Properties predicted by machine learning for known or invented materials (not simulated directly):

ML-DFT (r2SCAN) run on La3Mn/a-ZrO2 (remark: a learned potential made the glass) finished: unrelaxed work of separation = 3.66 J/m²
ML-DFT (r2SCAN) run on MnPd on amorphous ZrO2 (remark: a learned potential made the glass) finished: unrelaxed work of separation = 1.52 J/m²
ML-DFT (r2SCAN) run on NbPd on amorphous ZrO2 with 2 O/nm² between them (remark: a learned potential made the glass) finished: unrelaxed work of separation = 3.25 J/m²
ML-DFT (r2SCAN) run on Bi/a-SiO2 (remark: a learned potential made the glass) finished: unrelaxed work of separation = 0.04 J/m²
ML-DFT (r2SCAN) run on Ta3Hf/a-HfSiO4 (remark: a learned potential made the glass) finished: unrelaxed work of separation = 2.53 J/m²
ML-DFT (r2SCAN) run on crystalline Zr3ScN4/a-Al2O3, with 4.5 O/nm² at the interface (remark: a learned potential made the glass) finished: unrelaxed work of separation = 4.44 J/m²
ML-DFT (r2SCAN) run on FeMo/a-SiO2 (remark: a learned potential made the glass) finished: unrelaxed work of separation = 1.81 J/m²
ML-DFT (r2SCAN) run on crystalline Hf3WC4/a-Al2O3 (remark: a learned potential made the glass) finished: unrelaxed work of separation = 1.46 J/m²